Rough figures, taken from calculations and perturbed at random

Compound & Space group & System & Functional & Remark & Result \\
\hline
4H-SiC & - & single N atom replacing C adjacent to a single H interstitial & approximate HSE06 & - & stabilization energy of the pair in N_C(+1) + H_i(+1) → N_C–H_i(+2) -0.45 eV \\
alpha-Al2O3 & R-3c & Cl on O's site next to Zn on Al's site & approximate HSE06 & at or just beyond a band edge in HSE06 & 0/-2 level, VBM-referenced 8.54 eV \\
rhombohedral LaAlO3 & - & missing Al atom beside Ca in place of one La atom & approximate HSE06 & the host may rearrange around Ca_La–v_Al(+1); a lower state of Ca_La–v_Al(+1) may be missing; the host may rearrange around Ca_La–v_Al(0) & thermodynamic +1/0 level above the valence band 0.78 eV \\
cubic BN & - & sulfur in place of one nitrogen atom beside oxygen in place of one nitrogen atom & approximate HSE06 & - & fixed-charge binding energy (q = +2) -0.97 eV \\